# Output of a DFT surrogate for known or invented materials (not simulated directly)

We ran ML-r²SCAN+rVV10 on cubic TiW(111) [bcc (111)] deposited on hexagonal BN(0001) (remark: this method failed a lab check) and found that its ideal work of separation is 0.70 J m-2. When fluorite CaF2(111) deposited on monoclinic CuAl(11-2) is calculated with ML-r²SCAN+rVV10 (remark: this method failed a lab check), the ideal work of separation is 0.78 J m-2. When δ-NbN(100) deposited on rock-salt HoN(100) is calculated with ML-r²SCAN+rVV10 (remark: this method failed a lab check), the ideal work of separation is 1.33 J m-2. We ran ML-r²SCAN+rVV10 on cubic GaN(110) deposited on cubic antiperovskite Sr3AsN(100), fit 3 (remark: this method failed a lab check) and found that its ideal work of separation is 1.67 J m-2. We ran ML-r²SCAN+rVV10 on A15 Nb3Au(110) deposited on rock-salt TbN(100) (remark: this method failed a lab check) and found that its ideal work of separation is 2.67 J m-2. We ran ML-r²SCAN+rVV10 on orthorhombic Ni3B(011) deposited on hexagonal TaB2(10-12) (remark: this method failed a lab check) and found that its ideal work of separation is 4.94 J m-2. We ran ML-r²SCAN+rVV10 on bcc Mo(100) deposited on cubic RbF(100) (remark: this method failed a lab check) and found that its ideal work of separation is 0.55 J m-2. When fcc Pt(111) deposited on hexagonal Nb3Se4(10-10) is calculated with ML-r²SCAN+rVV10 (remark: this method failed a lab check), the ideal work of separation is 2.27 J m-2. We ran ML-r²SCAN+rVV10 on CsCl-type HoHg(111) deposited on hexagonal WSe2(0001) (remark: this method failed a lab check) and found that its ideal work of separation is 0.95 J m-2. We ran ML-r²SCAN+rVV10 on trigonal PtSe2(0001) deposited on orthorhombic CrSBr(001) (remark: this method failed a lab check) and found that its ideal work of separation is 0.24 J m-2. When cubic TiC(100) deposited on orthorhombic Sr2Nb2O7(010) is calculated with ML-r²SCAN+rVV10 (remark: this method failed a lab check), the ideal work of separation is 0.72 J m-2. When tetragonal SnO(001) deposited on rhombohedral La2GeI2(0001) is calculated with ML-r²SCAN+rVV10 (remark: this method failed a lab check), the ideal work of separation is 0.20 J m-2. When monoclinic ZnV2O6(001) deposited on cubic ScPd3(110) is calculated with ML-r²SCAN+rVV10 (remark: this method failed a lab check), the ideal work of separation is 1.88 J m-2. We ran ML-r²SCAN+rVV10 on R-3m AgInO2(01-12) on R-3c LaAlO3(01-12) (remark: this method failed a lab check) and found that its ideal work of separation is 1.47 J m-2. When hexagonal CdSe(10-10) deposited on WC-type ZrTe(10-10) is calculated with ML-r²SCAN+rVV10 (remark: this method failed a lab check), the ideal work of separation is 0.36 J m-2. We ran ML-r²SCAN+rVV10 on I-42d AgGaSe2(101) on R-3m KLuS2(0001) (remark: this method failed a lab check) and found that its ideal work of separation is 0.31 J m-2.